Machine-learning estimates, not calculations

wurtzite AlN (P6₃mc), Nᵢ-Si_N complex by ML-HSE => binding energy of the complex (positive = bound) for (Si_N–Nᵢ)⁻² formed from Si_N⁻¹ + Nᵢ⁻¹ 0.36 eV
SiC (F-43m), Sn interstitial migration, 3C, neutral charge state by ML-estimated HSE => migration barrier 2.24 eV
GaN (P6₃mc), Mo interstitial migration, wurtzite, 1+ charge state by surrogate r²SCAN => migration barrier 1.77 eV
m-HfO₂, v_Hf-Li_Hf complex by ML-predicted HSE => binding energy of the complex (positive = bound) for neutral pair from neutral constituents 1.35 eV